{"compound": "tetragonal CdMnGa4S8", "space_group": "P-4, #81", "method": "ML-r²SCAN", "hole mass [m_e]": 5}